Crystal  Theory  Remark  Result
Al₀.₃₁₂₅Ga₀.₆₈₇₅P/In₀.₀₆₂₅Al₀.₉₃₇₅P heterojunction on GaP(001)  ML-HSE06 + SOC  this method failed a lab check  valence band step from In₀.₀₆₂₅Al₀.₉₃₇₅P to Al₀.₃₁₂₅Ga₀.₆₈₇₅P 0.32 eV
GaAs₀.₆₈₇₅Sb₀.₃₁₂₅/In₀.₅₆₂₅Ga₀.₄₃₇₅As heterojunction on InP(001)  ML-HSE06 + SOC  this method failed a lab check  valence band step from In₀.₅₆₂₅Ga₀.₄₃₇₅As to GaAs₀.₆₈₇₅Sb₀.₃₁₂₅ 0.32 eV
AlAs0.1875P0.8125/AlAs0.75P0.25 on GaAs0.8125P0.1875(001)  ML-HSE06 + SOC  this method failed a lab check  valence band step from AlAs₀.₇₅P₀.₂₅ to AlAs₀.₁₈₇₅P₀.₈₁₂₅ -0.22 eV
In₀.₅Al₀.₅P/Al₀.₂₅Ga₀.₇₅As₀.₈₇₅Sb₀.₁₂₅ heterojunction on AlAs₀.₆₈₇₅P₀.₃₁₂₅(001)  ML-HSE06 + SOC  this method failed a lab check  valence band step from Al₀.₂₅Ga₀.₇₅As₀.₈₇₅Sb₀.₁₂₅ to In₀.₅Al₀.₅P -0.89 eV
GaAs₀.₁₈₇₅Sb₀.₈₁₂₅/In₀.₁₈₇₅Al₀.₈₁₂₅Sb heterojunction on InP(110)  ML-HSE06 + SOC  this method failed a lab check  valence band step from In₀.₁₈₇₅Al₀.₈₁₂₅Sb to GaAs₀.₁₈₇₅Sb₀.₈₁₂₅ 0.11 eV
AlAs0.125P0.375Sb0.5/InAs0.125P0.875 on InAs(110)  ML-HSE06 + SOC  this method failed a lab check  valence band step from InAs₀.₁₂₅P₀.₈₇₅ to AlAs₀.₁₂₅P₀.₃₇₅Sb₀.₅ 0.27 eV
In₀.₁₂₅Ga₀.₈₇₅Sb/Al₀.₅₆₂₅Ga₀.₄₃₇₅As₀.₄₃₇₅Sb₀.₅₆₂₅ heterojunction on GaSb(001)  ML-HSE06 + SOC  this method failed a lab check  valence band step from Al₀.₅₆₂₅Ga₀.₄₃₇₅As₀.₄₃₇₅Sb₀.₅₆₂₅ to In₀.₁₂₅Ga₀.₈₇₅Sb 0.40 eV
Al₀.₃₁₂₅Ga₀.₆₈₇₅As₀.₉₃₇₅P₀.₀₆₂₅/In₀.₅₆₂₅Ga₀.₄₃₇₅As₀.₉₃₇₅Sb₀.₀₆₂₅ heterojunction on AlAs(001)  ML-HSE06 + SOC  this method failed a lab check  valence band step from In₀.₅₆₂₅Ga₀.₄₃₇₅As₀.₉₃₇₅Sb₀.₀₆₂₅ to Al₀.₃₁₂₅Ga₀.₆₈₇₅As₀.₉₃₇₅P₀.₀₆₂₅ -0.49 eV